Estimates for ideal, clean interfaces

Task: estimate the ML-estimated r2SCAN+rVV10 result for the Sr(001)/HfO₂(210) (polar orthorhombic hafnia type) interface (remark: this method failed a lab check: a work of adhesion's change between two substrates).
Answer: work of interfacial separation per unit area 1.39 J/m2

Q: What does ML-estimated r2SCAN+rVV10 give for Fe₂B(101) (I4/mcm) on a CeO₂(110) (Fm3̄m) substrate (remark: this method failed a lab check: work of separation)?
A: The interface separation energy is 1.74 J/m2.